Surrogate-model predictions

m-HfO2, H_i-Zr_Hf by ML-estimated HSE06 hybrid DFT -> binding energy (positive means attraction) for Zr_Hf× + H_i′ ⇌ (Zr_Hf-H_i)′ 0.11 eV
corundum (Al2O3), Zn_Al-K_Al by ML-estimated HSE06 hybrid DFT (remark: shallow levels aren't counted) -> (1+/0) CTL above the VBM 0.76 eV
cubic ZnSe, O_i-W_Zn by ML-HSE06 hybrid DFT -> binding energy (positive means attraction) for W_Zn•• + O_i× ⇌ (W_Zn-O_i)•• 0.23 eV
monoclinic ZrO2 [P21/c], Ag on Zr's site next to Si on Zr's site by ML-predicted HSE06 hybrid DFT -> binding energy (positive means attraction) for Ag_Zr× + Si_Zr• ⇌ (Ag_Zr-Si_Zr)• 0.87 eV
α-quartz GeO2 [P3121], Zr_Ge-Cl_O by estimated HSE06 hybrid DFT -> binding energy (positive means attraction) for Cl_O• + Zr_Ge• ⇌ (Cl_O-Zr_Ge)•• 0.1 eV
HfZrO4 [Pc], V_O-Mg_Zr, an ordered alloy by estimated HSE06 hybrid DFT (remark: shallow levels aren't counted) -> (0/1-) CTL above the VBM 4.41 eV
wurtzite AlN [P63mc], Mo_Al-B_Al by estimated HSE06 hybrid DFT (remark: shallow levels aren't counted) -> (0/1-) CTL above the VBM 4.58 eV
diamond cubic Si, Ti_Si-Ga_Si by estimated HSE06 hybrid DFT -> binding energy (positive means attraction) for Ga_Si′ + Ti_Si× + 2 h⁺ ⇌ (Ga_Si-Ti_Si)• 0.42 eV
alpha-quartz SiO2 [P3221], H_i-Re_Si by ML-predicted HSE06 hybrid DFT (remark: shallow levels aren't counted) -> (3+/2+) CTL below the CBM 6.77 eV
wurtzite BeO [P63mc], Si_Be-Sc_Be by surrogate HSE06 hybrid DFT -> binding energy (positive means attraction) for Sc_Be• + Si_Be•• ⇌ (Sc_Be-Si_Be)••• -1.46 eV
beta-Ga2O3, Te_O-Ni_Ga by ML-estimated HSE06 hybrid DFT (remark: shallow levels aren't counted) -> (3+/1+) CTL above the VBM 1.33 eV
sinoite (Si2N2O), Si_i-Te_N by ML-HSE06 hybrid DFT (remark: shallow levels aren't counted) -> (1+/0) CTL above the VBM 4.12 eV
ceria (CeO2), F_O-As_Ce by estimated HSE06 hybrid DFT -> binding energy (positive means attraction) for neutral pair from neutral constituents 1.61 eV
B4 ZnO, F_i-F_i by ML-predicted HSE06 hybrid DFT -> binding energy (positive means attraction) for EF at the VBM 1.33 eV
3C-SiC [F-43m], vacancy-mediated Hf diffusion on the Si sublattice, charge state +4 by surrogate r2SCAN meta-GGA -> migration barrier 4.36 eV
wurtzite GaN [P63mc], vacancy-mediated P diffusion on the N sublattice, charge state +3 by ML-predicted r2SCAN meta-GGA -> migration barrier 3.17 eV
diamond-cubic Ge [Fd-3m], interstitial H next to interstitial Li by ML-estimated HSE06 hybrid DFT -> binding energy (positive means attraction) for neutral pair from neutral constituents 1.44 eV
YOF [R-3m], Ru migration by the interstitial mechanism, rhombohedral, charge +1 by estimated HSE06 hybrid DFT -> migration barrier 2.27 eV
bulk 2H-WS2 [P63/mmc], P interstitial migration, charge state 0 by ML-estimated r2SCAN meta-GGA -> migration barrier 0.93 eV
C [Fd-3m], Li migration by the vacancy mechanism, diamond-cubic, on C's site, paired with a vacancy of C, charge +1 by ML-r2SCAN meta-GGA -> migration barrier 7.03 eV
c-BAs, Sr_B-Be_B by ML-estimated HSE06 hybrid DFT (remark: shallow levels aren't counted) -> (1+/0) CTL above the VBM 0.14 eV
orthorhombic NiSi [Pnma], vacancy-mediated Na diffusion on the Ni sublattice by ML-r2SCAN meta-GGA -> migration barrier 2.48 eV
MgO [Fm-3m], Zr_Mg-S_O by surrogate HSE06 hybrid DFT -> binding energy (positive means attraction) for S_O× + Zr_Mg•• ⇌ (S_O-Zr_Mg)•• 0.11 eV
zinc-blende CdTe [F-43m], Si_Cd-Ge_Cd by ML-predicted HSE06 hybrid DFT (remark: shallow levels aren't counted) -> (4+/2+) CTL above the VBM 0.27 eV